Bi4 Ca1 O9 [P2/c]; ML-HSE06; reflectance below the gap 0.154
Cs1 H4 N2 O2 V1 [P4_32_12]; ML-r2SCAN; reflectance below the gap 0.074